Machine-learning estimates, not calculations

an AgMg(110)/Mo-ended Mo₃Si(110) (A15 structure) stack was studied in ML-r2SCAN+rVV10 (remark: this method has passed no lab check, and failed one on pairs that react), where its interfacial cleavage energy equals 2.73 J/m².
cubic LaRh₂(100) on a cubic GaP(100) substrate was studied in ML-r2SCAN+rVV10 (remark: this method failed a lab check: work of separation), where its work of separation (WoS) equals 3.57 J/m².
orthorhombic InI(001) on a rhombohedral YOF(0001) substrate was studied in ML-r2SCAN+rVV10, where its work of separation (WoS) equals 0.26 J/m².
Within ML-r2SCAN+rVV10, cubic SrTiO₃(100) on a monoclinic Al₂O₃(100) substrate is found to have a work of separation (WoS) of 0.82 J/m².
Within ML-r2SCAN+rVV10, P63/mmc Ti(10-10) on Im-3m Ta(100) is found to have a work of separation (WoS) of 4.44 J/m².
monoclinic BaBiO₃(101̄) on a cubic InAs(110) substrate was studied in ML-r2SCAN+rVV10, where its work of separation (WoS) equals 1.42 J/m².
Within ML-r2SCAN+rVV10, hexagonal Hf(0001) on an oP₁₀-CrB₄(101) substrate is found to have a work of separation (WoS) of 5.19 J/m².
rhombohedral YOF(011̄2) on a rhombohedral YI₃(0001) substrate was studied in ML-r2SCAN+rVV10, where its work of separation (WoS) equals 0.26 J/m².
Within ML-r2SCAN+rVV10, tetragonal CoPt(001) on a B1 CdO(100) substrate (remark: this method failed a lab check: work of separation) is found to have a work of separation (WoS) of 1.74 J/m².
Within ML-r2SCAN+rVV10, hexagonal Zr₅Si₃(101̄0) on a tetragonal Cr₅B₃(001) substrate is found to have a work of separation (WoS) of 5 J/m².
Within ML-r2SCAN+rVV10, hexagonal Hf₃Al₃C₅(0001) on an orthorhombic Ba₃P₄(100) substrate (remark: this method failed a lab check: work of separation) is found to have a work of separation (WoS) of 1.62 J/m².
Within ML-r2SCAN+rVV10, Im-3m Ir3Ge7(110) on F-43m ScPdSb(110) (remark: this method failed a lab check: work of separation) is found to have a work of separation (WoS) of 2.19 J/m².
face-centered cubic Pd(110) on an orthorhombic Nb₅B₆(010) substrate was studied in ML-r2SCAN+rVV10, where its work of separation (WoS) equals 4.98 J/m².
Within ML-r2SCAN+rVV10, face-centered cubic Ni(100) on an orthorhombic AgCu₂PS₄(010) substrate (remark: this method failed a lab check: work of separation) is found to have a work of separation (WoS) of 2.36 J/m².
P63mc Ru7B3(10-10) on P63mc CuI(11-20) was studied in ML-r2SCAN+rVV10 (remark: this method failed a lab check: work of separation), where its work of separation (WoS) equals 1.59 J/m².
Within ML-r2SCAN+rVV10, trigonal Se(101̄0) on a rhombohedral AlF₃(101̄1) substrate is found to have a work of separation (WoS) of 0.2 J/m².
Within ML-r2SCAN+rVV10, bct In(101) on a cubic YB₆(110) substrate is found to have a work of separation (WoS) of 1.6 J/m².
cubic SrF₂(111) on a yellow TlI(010) substrate was studied in ML-r2SCAN+rVV10, where its work of separation (WoS) equals 0.25 J/m².
Within ML-r2SCAN+rVV10, rhombohedral MgB₉N(0001) on a hexagonal WS₂(0001) substrate is found to have a work of separation (WoS) of 0.45 J/m².
Within ML-r2SCAN+rVV10, cubic AlP(100) on a cubic SrTiO₃(110) substrate is found to have a work of separation (WoS) of 1.21 J/m².
Within ML-r2SCAN+rVV10, simple cubic Po(100) on a cubic NaF(100) substrate (remark: this method failed a lab check: work of separation) is found to have a work of separation (WoS) of 0.22 J/m².
Within ML-r2SCAN+rVV10, Fm-3m NdTe(100) on Pm-3n Cr3Si(100) is found to have a work of separation (WoS) of 2.59 J/m².
Within ML-r2SCAN+rVV10, body-centered cubic Na(111) on a tetragonal CoPt(101) substrate is found to have a work of separation (WoS) of 1.76 J/m².
Zr(0001) on WB(110) (α-MoB structure) was studied in ML-r2SCAN+rVV10 (remark: this method has passed no lab check, and failed one on pairs that react), where its interfacial cleavage energy equals 4.6 J/m².